Nd10 S3 in No. 166 / ML-r²SCAN+rVV10 / transverse sound speed: 1.98 km/s
C18 K14 N2 Se4 in No. 2 / ML-r²SCAN+rVV10 / transverse sound speed: 2.49 km/s
La2 Mg4 O22 Zn15 in No. 146 / ML-r²SCAN / transverse sound speed: 2.90 km/s
H6 N9 O3 Sc1 in No. 11 / ML-r²SCAN+rVV10 / transverse sound speed: 2.65 km/s
Pd1 Sb1 Sr1 in No. 102 / ML-r²SCAN / transverse sound speed: 1.96 km/s
BaNbTeO6 in P-31c / ML-r²SCAN / transverse sound speed: 2.41 km/s
Cr1 O7 Te2 in No. 31 / ML-r²SCAN+rVV10 / transverse sound speed: 2.36 km/s
SrGaCoAg in Cmcm / ML-r²SCAN / transverse sound speed: 2.00 km/s
NiW3(AsO4)6 in P1 / ML-r²SCAN+U / transverse sound speed: 2.67 km/s
F1 Ge1 Sn1 in No. 166 / ML-r²SCAN / transverse sound speed: 2.00 km/s
Be3 Mg1 O16 Ru2 Te3 in No. 148 / ML-r²SCAN / transverse sound speed: 4.03 km/s
Au8 Cu1 In2 Ni3 Pt2 in No. 115 / ML-r²SCAN / transverse sound speed: 1.47 km/s
Ag2 Ba1 F6 Hg1 in No. 12 / ML-r²SCAN / transverse sound speed: 1.31 km/s
Li5Lu4Ag2N2 in P-3m1 / ML-r²SCAN / transverse sound speed: 2.07 km/s
Sn2Rh2In in P4/mbm / ML-r²SCAN / transverse sound speed: 2.23 km/s
Al3 Ba2 Ni1 Te9 Ti1 in No. 36 / ML-r²SCAN+rVV10 / transverse sound speed: 1.75 km/s